Machine-learning estimates, not calculations

crystal  functional  remark  work of separation [J/m²]
face-centered cubic Pd (110) on hexagonal YSF (101̄0)  ML-r2SCAN+rVV10  this method failed a lab check: work of separation  1.56
cubic ZrIr₃ (111) on B1 LaBi (100)  ML-r2SCAN+rVV10  -  2.42